Properties predicted by machine learning for real and hypothetical materials (not simulated directly)

ML-DFT-HSE06 run on HfZr5SiTeO16 in I-42m finished: estimated VBM–CBM gap = 4.19 eV
ML-DFT-HSE06 run on Cs3Rb3Pu2Mn3Br14Cl4 in P1, no. 1 finished: estimated VBM–CBM gap = 2.45 eV
ML-DFT-HSE06 run on K3Ag3PbBr8 in R-3m, no. 166 finished: estimated VBM–CBM gap = 3.66 eV
ML-DFT-HSE06 run on Rb3TeSe2 in P-62m, no. 189 finished: estimated VBM–CBM gap = 1.30 eV
ML-DFT-HSE06 run on SrMnSiO5 in Pnma, no. 62 finished: estimated VBM–CBM gap = 2.92 eV
ML-DFT-HSE06 run on KAlP2S6 in Fdd2, no. 43 finished: estimated VBM–CBM gap = 3.91 eV
ML-DFT-HSE06 run on Fr4BrI3 in Cmmm finished: estimated VBM–CBM gap = 4.55 eV
ML-DFT-HSE06 run on Sc3Pt2CuIn3 in P-62m, no. 189 finished: estimated VBM–CBM gap = 0.00 eV
ML-DFT-HSE06 run on Sc4N2S in C2/m, no. 12 finished: estimated VBM–CBM gap = 0.00 eV
ML-DFT-HSE06 run on Zr3PtO8 in Pmma, no. 51 finished: estimated VBM–CBM gap = 2.81 eV
ML-DFT-HSE06 run on CuMn2Cr2VS8 in Imm2, no. 44 finished: estimated VBM–CBM gap = 0.00 eV
ML-DFT-HSE06 run on K3La2YSe6 in R-3m, no. 166 finished: estimated VBM–CBM gap = 2.97 eV
ML-DD-r2SCANH run on Mg3Ta2N6 in Pna2_1, no. 33 finished: estimated VBM–CBM gap = 3.15 eV
ML-DFT-HSE06 run on Ge15RhSe32 in I4, no. 79 finished: estimated VBM–CBM gap = 0.71 eV
ML-DFT-HSE06 run on Ga5Sb2PSe3 in Cm, no. 8 finished: estimated VBM–CBM gap = 1.22 eV
ML-DFT-HSE06 run on Cs2LiGe2Cl7 in C2/m, no. 12 finished: estimated VBM–CBM gap = 2.78 eV